- triclinic Cd₂MnRhP₄O₁₄ (P1̄): ML-r2SCAN+D4 maximum magnetic moment on an individual atom 4.2 Bohr magnetons
- tetragonal AlCu₂Pt₆ (P4₂/mnm): ML-r2SCAN meta-GGA maximum magnetic moment on an individual atom 0.195 Bohr magnetons